Neural-network predictions for known or invented materials:

When a (0001)-oriented surface of hexagonal Hf3V2Ga3 in No. 193 is calculated with ML-r2SCAN, the r²SCAN adsorption energy of F is -2.96 eV.
When cubic Ca2IrAu in No. 225 is calculated with ML-r2SCAN, the electron-phonon resistivity at 300 K is 11.7 μΩ cm.